Approximate values from a learned model for possibly hypothetical materials (not first-principles results).

[ML-r²SCAN] ScTaRh₄ (P6̄m2), (0001)-oriented surface: surface energy = 2.01 J/m2
[ML-r²SCAN+rVV10] Tm₃PtS₂ (Immm), (110)-oriented surface: surface energy = 1.11 J/m2
[ML-r²SCAN] ThOs₂P₂ (I4/mmm), (310)-oriented surface: surface energy = 1.44 J/m2
[ML-r²SCAN+rVV10] Rb₃TaSb₈ (C2), (201̄)-oriented surface: surface energy = 0.23 J/m2
[ML-r²SCAN] La₃PrCr₃MoN₈ (P31m), (101̄2)-oriented surface: surface energy = 1.25 J/m2
[ML-r²SCAN] KRuAs (P4/nmm), (102) surface: surface energy = 0.59 J/m2
[ML-r²SCAN+U] KAgNi₂F₆ (P4/mmm), (211)-oriented surface: surface energy = 0.73 J/m2
[ML-GGA-PBEsol] Ac3O4 (Fd-3m), (111) surface: surface energy = 0.62 J/m2
[ML-r²SCAN] LaCO (C2/m), (010)-oriented surface: surface energy = 0.83 J/m2
[ML-r²SCAN] Mn4CoAu (P42/mmc), (101) surface: surface energy = 1.71 J/m2
[ML-GGA-PBEsol] Mo₂Tc₂N₃ (P6₃/mmc), (101̄3)-oriented surface: surface energy = 2.79 J/m2
[ML-r²SCAN] ScNbFe2SiP (P4/nmm), (001) surface: surface energy = 1.73 J/m2